Machine-learning estimates, not calculations

At the ML-r2SCAN+rVV10 level, PdCu3(110) (Pm-3m) grown on K2MgH4(001) (I4/mmm) (remark: this method failed a lab check: work of separation) shows a work of interfacial separation of 0.9 J/m2.
At the ML-r2SCAN+rVV10 level, CuZn(110) on a CaTiO3(001) (orthorhombic perovskite type) substrate (remark: this method failed a lab check: a work of adhesion's change between two substrates) shows a work of separation (WoS) of 0.9 J/m2.
At the ML-r2SCAN+rVV10 level, P42/mnm IrO2(110) on P-3m1 PtS2(0001) (remark: this method failed a lab check: work of separation) shows a work of interfacial separation of 0.7 J/m2.
According to ML-r2SCAN+rVV10, MoC(11-20) (P-6m2) grown on W5Si3(100) (I4/mcm) has a work of interfacial separation of 2.9 J/m2.
According to ML-r2SCAN+rVV10, Si3N4(11-20) (P63/m) grown on MnO2(100) (P42/mnm) has a work of interfacial separation of 2.5 J/m2.
According to ML-r2SCAN+rVV10, Pd4Se(110) (P-421c) grown on ZrO2(001) (P42/nmc) (remark: this method failed a lab check: work of separation) has a work of interfacial separation of 1.3 J/m2.
According to ML-r2SCAN+rVV10, Ni(001) on a TiSi2(001) (C54 structure) substrate (remark: this method has passed no lab check, and failed one on pairs that react) has a work of separation (WoS) of 5.1 J/m2.
At the ML-r2SCAN+rVV10 level, NbN(10-12) (P-6m2) grown on Ir3Ge7(100) (Im-3m) shows a work of interfacial separation of 4 J/m2.
At the ML-r2SCAN+rVV10 level, CoSi2(111) (Fm-3m) grown on Ru(10-11) (P63/mmc) shows a work of interfacial separation of 4.6 J/m2.
At the ML-r2SCAN+rVV10 level, Pa(101) (I4/mmm) grown on Sr2NBr(10-11) (R-3m) (remark: this method failed a lab check: work of separation) shows a work of interfacial separation of 1.8 J/m2.
According to ML-r2SCAN+rVV10, P63/mmc Zr(0001) on Fm-3m Al(100) has a work of interfacial separation of 3.6 J/m2.
According to ML-r2SCAN+rVV10, P63/mmc Nb4AlC3(0001) on P42/mnm SnO2(100) (remark: this method failed a lab check: work of separation) has a work of interfacial separation of 4 J/m2.
According to ML-r2SCAN+rVV10, HfRu(110) (Pm-3m) grown on SnO2(110) (P42/mnm) (remark: this method failed a lab check: work of separation) has a work of interfacial separation of 3.1 J/m2.
At the ML-r2SCAN+rVV10 level, TlBiTe2(0001) (R-3m) grown on Al2O3(0001) (R-3c) shows a work of interfacial separation of 0.7 J/m2.
According to ML-r2SCAN+rVV10, Mg(10-10) (P63/mmc) grown on Ti8C5(0001) (R-3m) has a work of interfacial separation of 3 J/m2.
According to ML-r2SCAN+rVV10, Cmcm CaTi2O4(021) on I41md NbAs(001) has a work of interfacial separation of 3.3 J/m2.
At the ML-r2SCAN+rVV10 level, LaBi(100) (Fm-3m) grown on HfN(100) (Fm-3m) shows a work of interfacial separation of 1.4 J/m2.
At the ML-r2SCAN+rVV10 level, Nb3Te(110) (Pm-3n) grown on CaF2(110) (Fm-3m) (remark: this method failed a lab check: work of separation) shows a work of interfacial separation of 1.1 J/m2.
According to ML-r2SCAN+rVV10, P6/mmm ThNi2(10-10) on Fm-3m Cu(110) has a work of interfacial separation of 3.9 J/m2.
According to ML-r2SCAN+rVV10, MnPt(101) (P4/mmm) grown on Ge2As2Te5(0001) (P-3m1) (remark: this method failed a lab check: work of separation) has a work of interfacial separation of 1.3 J/m2.
According to ML-r2SCAN+rVV10, MgB2(10-11) (P6/mmm) grown on TaB2(10-11) (P6/mmm) has a work of interfacial separation of 4.4 J/m2.
At the ML-r2SCAN+rVV10 level, BeO(0001)A (P63mc) grown on GaN(10-10) (P63mc) shows a work of interfacial separation of 1.6 J/m2.
At the ML-r2SCAN+rVV10 level, RbHoS2(0001) (R-3m) grown on Ag2BaSnS4(100) (I222) shows a work of interfacial separation of 0.3 J/m2.
At the ML-r2SCAN+rVV10 level, TmIn3(111) (Pm-3m) grown on Er(10-11) (P63/mmc) shows a work of interfacial separation of 2.3 J/m2.
According to ML-r2SCAN+rVV10, TiAl3(001) (I4/mmm) grown on NdAlO3(01-12) (R-3c) (remark: this method failed a lab check: work of separation) has a work of interfacial separation of 1.8 J/m2.
According to ML-r2SCAN+rVV10, YbPd(110) (Pm-3m) grown on SiO2(01-11) (P3221) (remark: this method failed a lab check: work of separation) has a work of interfacial separation of 2.2 J/m2.
At the ML-r2SCAN+rVV10 level, LiBr(100) (Fm-3m) grown on NaInS2(10-14) (R-3m) shows a work of interfacial separation of 0.6 J/m2.
According to ML-r2SCAN+rVV10, Ti2N(110) (P42/mnm) grown on NbAs2(001) (C2/m) has a work of interfacial separation of 4.5 J/m2.
According to ML-r2SCAN+rVV10, In(101) (I4/mmm) grown on NbAs(001) (I41md) has a work of interfacial separation of 2.9 J/m2.
At the ML-r2SCAN+rVV10 level, TaS2(0001) (P63/mmc) grown on AgAlS2(101) (I-42d) (remark: this method failed a lab check: work of separation) shows a work of interfacial separation of 0.4 J/m2.
At the ML-r2SCAN+rVV10 level, YNi2(100) (Fd-3m) grown on BaSnF6(10-10) (R-3) (remark: this method failed a lab check: work of separation) shows a work of interfacial separation of 3.5 J/m2.
At the ML-r2SCAN+rVV10 level, CuAu3(111) (Pm-3m) grown on SrN2O6(111) (Pa-3) (remark: this method failed a lab check: work of separation) shows a work of interfacial separation of 0.3 J/m2.